Surrogate-model predictions

Formula  Method  Remark  W<sub>sep</sub> [J/m^2]
BiInO<sub>3</sub>(010) (Pna2<sub>1</sub>) with a RuAs<sub>2</sub>(010) (Pnnm) overlayer  ML-r²SCAN+rVV10  -  1.06
B-terminated MoB<sub>2</sub>(0001)–Pd(001) interface  ML-r²SCAN+rVV10  this method has passed no lab check, and failed one on pairs that react  4.14
TaSi<sub>2</sub>(10-10) (P6<sub>4</sub>22) with a Pt<sub>2</sub>Si<sub>3</sub>(0001) (P6<sub>3</sub>/mmc) overlayer  ML-r²SCAN+rVV10  -  3.17
NbO(100) (Pm-3m) with a Ti(0001) (P6<sub>3</sub>/mmc) overlayer  ML-r²SCAN+rVV10  -  4.36
CsF(100) (Fm-3m) with a BN(0001) (P6<sub>3</sub>/mmc) overlayer  ML-r²SCAN+rVV10  -  0.22
LaGa<sub>2</sub>(0001) (P6/mmm) with a Hf<sub>3</sub>Al<sub>3</sub>C<sub>5</sub>(0001) (P6<sub>3</sub>/mmc) overlayer  ML-r²SCAN+rVV10  -  2.62
Na<sub>4</sub>OI<sub>2</sub>(001) (I4/mmm) with a CaS(100) (Fm-3m) overlayer  ML-r²SCAN+rVV10  -  0.23
Ca<sub>4</sub>As<sub>2</sub>O(101) (I4/mmm) with a CaMg<sub>2</sub>Bi<sub>2</sub>(0001) (P-3m1) overlayer  ML-r²SCAN+rVV10  -  1.16